- Bi4 Ca2 Pd3 (No. 139): ML-r2SCAN+rVV10 plasma frequency 3.85 eV
- SbAgHg2F8 (I422): ML-r2SCAN hole mass 7.0 m_e
- MgSSe (Se content 81.25%)/In0.3125Al0.6875As0.875P0.125 grown on InP(001): ML-HSE06 + spin-orbit coupling (remark: this method failed a lab check) hole barrier from the first layer into the second -1.67 eV
- Cr1 Ga1 Se8 V3 (No. 160), temperature: 300: ML-r2SCAN+rVV10 mean lattice thermal conductivity with one isotope of each element at 300 K by the Boltzmann equation in r2SCAN 6.0 W/(m K)
- Pbca ZnAs(001) on I4/mmm SrO2(001), fit 2: ML-r2SCAN+rVV10 (remark: this method failed a lab check) work of separation 0.52 J/m²
- Ni(001) coating on rock salt-type MgO(110): ML-r2SCAN+rVV10 with HSE06 band edges electron barrier 3.13 eV
- aktashite (Cu6Hg3As4S12), nitrogen dopant on an arsenic site, in the growth that favours it most: ML-r2SCAN with HSE06 band edges (remark: further charges may be stable) formation energy with Fermi level in mid gap 2.85 eV
- F20 Hg2 Mg3 Na6 Pb2 (No. 164): ML-r2SCAN electronic permittivity 2.45